Properties predicted by machine learning for known or invented materials (not calculations).

tin niobium oxide (SnNbO4) (space group C2/c, #15) (for T = 300 K) was studied in ML-r²SCAN, where its isotopically pure lattice thermal conductivity equals 2.8 W/(m K).
Within ML-r²SCAN, Sr2PdSn2 intermetallic (space group C2/m, #12) is found to have a plasma frequency of 3.0 eV.
Within ML-r2SCAN+rVV10 with HSE06 band edges, the Cu(001)–orthorhombic perovskite-structured LaScO3(100) interface is found to have an electron barrier of 2.3 eV.
a-Ge18S82 (at.%) was studied in ML-HSE (remark: a learned potential made the glass), where its predicted gap without tail states equals 3.2 eV.
Within ML-r2SCAN with HSE06 band edges, Cd2SeTe(001) contacted by ScB2 (remark: this method failed a lab check) is found to have an electron barrier of 0.0 eV.
Within ML-r2SCAN+rVV10, a neutral Ag vacancy in AgInOSe (space group I212121) (Ag-rich) is found to have a defect formation energy of 0.6 eV.
Within ML-r2SCAN with HSE06 band edges, O-terminated diamond(100) contacted by MgIn (remark: this method failed a lab check) is found to have an electron barrier of 4.2 eV.
Within ML-DD-RSH-CAM, a B vacancy defect (VB) in B8H8O2 (space group P2_1/c, #14) (remark: further charges may be stable) is found to have a transition level above valence band (+1/0) of 2.8 eV.